{"compound": "La2Ti3O9", "space_group": "P-1", "method": "ML-r2SCAN", "ε_inf": 5.02}
{"compound": "cubic YN(100)/cubic Ra(100), lattice match 3", "method": "ML-r2SCAN+rVV10", "remark": "this method failed a lab check", "work per unit area to separate the interface into two free surfaces [J m⁻²]": 0.61}
{"compound": "a-Te77Si17S6", "method": "an ML model of a learned potential", "density ρ [g/cm3]": 4.83}
{"compound": "In0.5625Ga0.4375As0.25Sb0.75/In0.4375Ga0.5625Sb on InAs(001)", "method": "ML-HSE06 + spin-orbit coupling", "remark": "this method failed a lab check", "hole barrier from In0.5625Ga0.4375As0.25Sb0.75 into In0.4375Ga0.5625Sb [eV]": -0.15}